| Compound | Symmetry | System | Functional | Remark | Result |
|---|---|---|---|---|---|
| Hf0.61Ba0.31Zr0.08O1.69 glass | - | - | ML-r²SCAN | a learned potential made the glass | static k value 16.6 |
| Sr5Sb2O2 | #123 | - | ML-r²SCAN | without LO-TO splitting | highest optical phonon frequency at Γ 375 cm⁻¹ |
| LaPt5 contact to InGaP2 (110) | - | - | ML-r²SCAN with HSE06 band edges | this method failed a lab check | barrier height ΦBn 0.90 eV |
| Hf0.55La0.21Ba0.16Al0.08O1.695 glass | - | - | ML-r²SCAN+rVV10 | a learned potential made the glass | ΔE_form -3.64 eV/atom |
| Ni4Ag8Se3F3 | R-3 | - | ML-r²SCAN+U | without LO-TO splitting | highest optical phonon frequency at Γ 316 cm⁻¹ |
| C4H5ErN2O7S | #14 | - | ML-HSE | - | ε∞ 2.77 |
| CsBiSiO4 | #11 | - | ML-r²SCAN | - | shear elastic modulus 13.1 GPa |
| Cu3VS4 | #121 | - | ML-HSE | - | predicted bandgap energy 1.27 eV |
| Mg2Cu2Si | #166 | - | ML-GGA-PBEsol | - | heat of formation -0.13 eV/atom |
| Ce3ZrN4 | #47 | - | ML-r²SCAN | - | Drude plasma frequency calculated with r2SCAN 3.43 eV |
| Al0.51Y0.35Hf0.14O1.57 glass | - | - | ML-r²SCAN | a learned potential made the glass | static k value 13.7 |
| LiMg4S4Cl | #147 | - | ML-r²SCAN+rVV10 | - | shear elastic modulus 29.6 GPa |
| KTlH2Cl4 | #97 | at T = 300 K | ML-r²SCAN | - | κL (isotopically pure) 0.51 W m-1 K-1 |
| BaMg3Zn | #21 | - | ML-r²SCAN | - | intraband plasma frequency 3.68 eV |
| CuInS2 (101) (I-42d) on top of CdS (100) (F-43m) | - | - | ML-r²SCAN+rVV10 with HSE06 band edges | - | VBO (film relative to the substrate) 0.99 eV |
| Ti3Sb on a ZrO2 substrate | - | - | ML-r²SCAN | a learned potential made the glass; this method failed a lab check | gate electrode EWF 3.74 eV |
| Yb3Ge5 contact to GaN (10-10) | - | - | ML-r²SCAN | - | specific interfacial energy 1.17 J/m² |
| Sr4Ca3ScPd5Pt | #160 | - | ML-r²SCAN | - | intraband plasma frequency 2.83 eV |
| AuSiNS | #139 | neutral V_N center, N-rich chemical potentials | ML-r²SCAN | - | defect formation energy 3.73 eV |
| amorphous Si25Ga23Ge15Te37 | - | - | ML-r²SCAN+rVV10 | a learned potential made the glass | Young's modulus 47.3 GPa |
| TlYHgTe3 | Cmcm | Hf on Y's site | ML-r²SCAN+rVV10 with HSE06 band edges | further charges may be stable | (1+/0) donor level above the valence band 1.03 eV |
| HfOTe | #129 | - | ML-GW (G0W0@HSE06) | - | predicted bandgap energy 1.71 eV |
| Gd2O3 (110) (Ia-3) on top of GeO2 (100) (P42/mnm), coincidence cell 2 | - | - | ML-r²SCAN+rVV10 with HSE06 band edges | 4f levels left out | VBO (film relative to the substrate) 1.40 eV |
| Au2TaF3 | P1 | (001) surface | ML-r²SCAN | - | E_vac − EF 5.28 eV |